Neural-network predictions for known or invented materials:

monoclinic Sb₂WY (space group P2/m, no. 10), (203) face | ML-r2SCAN+rVV10 | work function: 4.23 eV
cubic Ba₆NiSn₂ (space group Fm-3m, no. 225), (331) face | ML-r2SCAN+rVV10 | work function: 2.35 eV